Estimates for ideal, clean interfaces

film of hexagonal V<sub>2</sub>AlC(0001) on rhombohedral Ba<sub>3</sub>P<sub>2</sub>O<sub>8</sub>(0001)
functional: surrogate r2SCAN+rVV10
remark: this method failed a lab check: work of separation
work of separation: 0.73 J m⁻²